Machine-learning estimates, not calculations

film of Ni$_{3}$B (010) on Zr$_{3}$AlN (010) by ML-predicted r2SCAN+rVV10 => work per unit area to separate the interface into two free surfaces 5.39 J/m^2
film of RuB$_{2}$ (100) on Sc$_{2}$O$_{2}$S (0001) by ML-predicted r2SCAN+rVV10 (remark: this method failed a lab check: work of separation) => work per unit area to separate the interface into two free surfaces 1.33 J/m^2
Pm-3m YZn(110) on Fm-3m Pt(100) by ML-predicted r2SCAN+rVV10 => work per unit area to separate the interface into two free surfaces 4.95 J/m^2
P42/mnm IrO2(100) on P63/mmc Pt2B(0001) by ML-predicted r2SCAN+rVV10 => work per unit area to separate the interface into two free surfaces 2.42 J/m^2
film of Ta$_{2}$C (01$\bar{1}$1) on ZrPtGe (001) by ML-predicted r2SCAN+rVV10 => work per unit area to separate the interface into two free surfaces 3.39 J/m^2
film of TaN (10$\bar{1}$1) [P$\bar{6}$2m] on YTaO$_{4}$ (001) by ML-predicted r2SCAN+rVV10 (remark: this method failed a lab check: work of separation) => work per unit area to separate the interface into two free surfaces 1.91 J/m^2
film of FePt (101) on RuB$_{2}$ (100) by ML-predicted r2SCAN+rVV10 => work per unit area to separate the interface into two free surfaces 3.88 J/m^2
film of Rb$_{2}$PbCl$_{6}$ (100) on c-BN (100) by ML-predicted r2SCAN+rVV10 => work per unit area to separate the interface into two free surfaces 0.54 J/m^2
P6/mmm SrPd5(10-10) on C2/c LiTa3O8(010) by ML-predicted r2SCAN+rVV10 (remark: this method failed a lab check: work of separation) => work per unit area to separate the interface into two free surfaces 1.58 J/m^2
film of KBr (100) on As$_{2}$SO$_{6}$ (001) by ML-predicted r2SCAN+rVV10 => work per unit area to separate the interface into two free surfaces 0.26 J/m^2
film of Ti$_{3}$O (0001) on Cu$_{3}$Al (100) by ML-predicted r2SCAN+rVV10 => work per unit area to separate the interface into two free surfaces 3.98 J/m^2
film of SrSn$_{2}$As$_{2}$ (0001) on Hf$_{2}$N$_{2}$S (0001) by ML-predicted r2SCAN+rVV10 (remark: this method failed a lab check: work of separation) => work per unit area to separate the interface into two free surfaces 0.45 J/m^2